At the ML-DFT-r2SCAN level, the a-SiO2/a-HfO2 interface with Ra–W oxide interlayer (cation ratio 75:25) (remark: a learned potential made the glass; this method failed a lab check; the HfO2 is largely crystalline) shows a Vt shift of -1.007 V.